compound, functional, remark, result
Ba₀.₅Ca₀.₅TiO₃/LaGaO₃ interface on a (001) SrTiO₃ substrate, an ML model of a dielectric-dependent hybrid + spin-orbit coupling, this method failed a lab check, conduction band lineup (LaGaO₃ measured from Ba₀.₅Ca₀.₅TiO₃) 2.07 eV
PbTi₀.₂₅Ge₀.₇₅O₃/Ba₀.₅Sr₀.₅TiO₃ interface on a (001) LSAT substrate, an ML model of a dielectric-dependent hybrid + spin-orbit coupling, this method failed a lab check, conduction band lineup (Ba₀.₅Sr₀.₅TiO₃ measured from PbTi₀.₂₅Ge₀.₇₅O₃) -0.11 eV
β-Al₀.₅In₀.₂₅Ga₁.₂₅O₃/β-Al₀.₇₅Ga₁.₂₅O₃ interface on a (001) β-Al₀.₇₅In₀.₅Ga₀.₇₅O₃ substrate, an ML model of a dielectric-dependent hybrid + spin-orbit coupling, this method failed a lab check, conduction band lineup (β-Al₀.₇₅Ga₁.₂₅O₃ measured from β-Al₀.₅In₀.₂₅Ga₁.₂₅O₃) 0.37 eV
BaZrO₃/Ba₀.₅Sr₀.₅Hf₀.₂₅Ti₀.₇₅O₃ interface on a (001) SrSnO₃ substrate, an ML model of a dielectric-dependent hybrid + spin-orbit coupling, this method failed a lab check, conduction band lineup (Ba₀.₅Sr₀.₅Hf₀.₂₅Ti₀.₇₅O₃ measured from BaZrO₃) -1.27 eV
KTaO₃/SrSn₀.₅Ti₀.₅O₃ interface on a (001) Sr₀.₅Ca₀.₅SnO₃ substrate, an ML model of a dielectric-dependent hybrid + spin-orbit coupling, this method failed a lab check, conduction band lineup (SrSn₀.₅Ti₀.₅O₃ measured from KTaO₃) 1.26 eV
β-AlIn₀.₂₅Ga₀.₇₅O₃/β-Al₀.₇₅In₀.₅Ga₀.₇₅O₃ interface on a (2̄01) β-Al₀.₇₅In₀.₅Ga₀.₇₅O₃ substrate, an ML model of a dielectric-dependent hybrid + spin-orbit coupling, this method failed a lab check, conduction band lineup (β-Al₀.₇₅In₀.₅Ga₀.₇₅O₃ measured from β-AlIn₀.₂₅Ga₀.₇₅O₃) -0.29 eV
La0.5Bi0.5Al0.25Sc0.75O3/BaHf0.75Ti0.25O3 on SrHfO3(001), an ML model of a dielectric-dependent hybrid + spin-orbit coupling, this method failed a lab check, conduction band lineup (BaHf₀.₇₅Ti₀.₂₅O₃ measured from La₀.₅Bi₀.₅Al₀.₂₅Sc₀.₇₅O₃) -0.20 eV
β-Al₀.₇₅In₀.₅Ga₀.₇₅O₃/β-Al₁.₂₅In₀.₅Ga₀.₂₅O₃ interface on a (001) β-Al₁.₂₅Ga₀.₇₅O₃ substrate, an ML model of a dielectric-dependent hybrid + spin-orbit coupling, this method failed a lab check, conduction band lineup (β-Al₁.₂₅In₀.₅Ga₀.₂₅O₃ measured from β-Al₀.₇₅In₀.₅Ga₀.₇₅O₃) 0.44 eV
La₀.₅Bi₀.₅ScO₃/SrTiO₃ interface on a (001) NaSbO₃ substrate, an ML model of a dielectric-dependent hybrid + spin-orbit coupling, this method failed a lab check, conduction band lineup (SrTiO₃ measured from La₀.₅Bi₀.₅ScO₃) -0.99 eV
YAl0.5In0.5O3/SrSn0.5Ti0.5O3 on AgNbO3(001), an ML model of a dielectric-dependent hybrid + spin-orbit coupling, this method failed a lab check, conduction band lineup (SrSn₀.₅Ti₀.₅O₃ measured from YAl₀.₅In₀.₅O₃) -1.10 eV
AgNbO₃/La₀.₅Y₀.₅Al₀.₂₅Lu₀.₇₅O₃ interface on a (001) KTaO₃ substrate, an ML model of a dielectric-dependent hybrid + spin-orbit coupling, this method failed a lab check, conduction band lineup (La₀.₅Y₀.₅Al₀.₂₅Lu₀.₇₅O₃ measured from AgNbO₃) 3.88 eV
LaLuO3/Ba0.5Sr0.5ZrO3 on BaTiO3(001), an ML model of a dielectric-dependent hybrid + spin-orbit coupling, this method failed a lab check, conduction band lineup (Ba₀.₅Sr₀.₅ZrO₃ measured from LaLuO₃) -1.92 eV
SrZr₀.₇₅Sn₀.₂₅O₃/LaAl₀.₅Sc₀.₅O₃ interface on a (001) SrZr₀.₇₅Sn₀.₂₅O₃ substrate, an ML model of a dielectric-dependent hybrid + spin-orbit coupling, this method failed a lab check, conduction band lineup (LaAl₀.₅Sc₀.₅O₃ measured from SrZr₀.₇₅Sn₀.₂₅O₃) 0.41 eV
SrZr₀.₅Ti₀.₅O₃/PbSnO₃ interface on a (001) LaAl₀.₂₅Sc₀.₇₅O₃ substrate, an ML model of a dielectric-dependent hybrid + spin-orbit coupling, this method failed a lab check, conduction band lineup (PbSnO₃ measured from SrZr₀.₅Ti₀.₅O₃) -0.72 eV
La₀.₅Bi₀.₅ScO₃/Sr₀.₅Pb₀.₅SnO₃ interface on a (001) AgNbO₃ substrate, an ML model of a dielectric-dependent hybrid + spin-orbit coupling, this method failed a lab check, conduction band lineup (Sr₀.₅Pb₀.₅SnO₃ measured from La₀.₅Bi₀.₅ScO₃) -0.79 eV
PbZr₀.₂₅Ti₀.₇₅O₃/PbTiO₃ interface on a (001) NdGaO₃ substrate, an ML model of a dielectric-dependent hybrid + spin-orbit coupling, this method failed a lab check, conduction band lineup (PbTiO₃ measured from PbZr₀.₂₅Ti₀.₇₅O₃) 0.06 eV
β-Al₀.₇₅Ga₁.₂₅O₃/β-Al₀.₂₅In₀.₅Ga₁.₂₅O₃ interface on a (001) β-Al₀.₇₅Ga₁.₂₅O₃ substrate, an ML model of a dielectric-dependent hybrid + spin-orbit coupling, this method failed a lab check, conduction band lineup (β-Al₀.₂₅In₀.₅Ga₁.₂₅O₃ measured from β-Al₀.₇₅Ga₁.₂₅O₃) -0.95 eV
PbTiO3/AgNbO3 on SrTiO3(001), an ML model of a dielectric-dependent hybrid + spin-orbit coupling, this method failed a lab check, conduction band lineup (AgNbO₃ measured from PbTiO₃) -0.50 eV
β-Al₁.₂₅Ga₀.₇₅O₃/β-Al₀.₇₅In₀.₂₅GaO₃ interface on a (010) β-Al₀.₂₅Ga₁.₇₅O₃ substrate, an ML model of a dielectric-dependent hybrid + spin-orbit coupling, this method failed a lab check, conduction band lineup (β-Al₀.₇₅In₀.₂₅GaO₃ measured from β-Al₁.₂₅Ga₀.₇₅O₃) -0.81 eV
SrHf₀.₅Sn₀.₅O₃/LaGa₀.₅Sc₀.₅O₃ interface on a (001) LaSc₀.₂₅In₀.₇₅O₃ substrate, an ML model of a dielectric-dependent hybrid + spin-orbit coupling, this method failed a lab check, conduction band lineup (LaGa₀.₅Sc₀.₅O₃ measured from SrHf₀.₅Sn₀.₅O₃) 0.25 eV
β-Al₀.₇₅In₀.₅Ga₀.₇₅O₃/β-Al₀.₇₅Ga₁.₂₅O₃ interface on a (010) β-Al₀.₇₅In₀.₅Ga₀.₇₅O₃ substrate, an ML model of a dielectric-dependent hybrid + spin-orbit coupling, this method failed a lab check, conduction band lineup (β-Al₀.₇₅Ga₁.₂₅O₃ measured from β-Al₀.₇₅In₀.₅Ga₀.₇₅O₃) 0.67 eV
β-Al₁.₅In₀.₅O₃/β-Al₀.₅In₀.₅GaO₃ interface on a (2̄01) β-In₀.₂₅Ga₁.₇₅O₃ substrate, an ML model of a dielectric-dependent hybrid + spin-orbit coupling, this method failed a lab check, conduction band lineup (β-Al₀.₅In₀.₅GaO₃ measured from β-Al₁.₅In₀.₅O₃) -0.84 eV
SrZrO3/SrGeO3 on SrTiO3(001), an ML model of a dielectric-dependent hybrid + spin-orbit coupling, this method failed a lab check, conduction band lineup (SrGeO₃ measured from SrZrO₃) -3.16 eV
Ba₀.₅Pb₀.₅Hf₀.₇₅Ti₀.₂₅O₃/Sr₀.₅Ca₀.₅Zr₀.₂₅Sn₀.₇₅O₃ interface on a (001) Ba₀.₅Pb₀.₅TiO₃ substrate, an ML model of a dielectric-dependent hybrid + spin-orbit coupling, this method failed a lab check, conduction band lineup (Sr₀.₅Ca₀.₅Zr₀.₂₅Sn₀.₇₅O₃ measured from Ba₀.₅Pb₀.₅Hf₀.₇₅Ti₀.₂₅O₃) 0.77 eV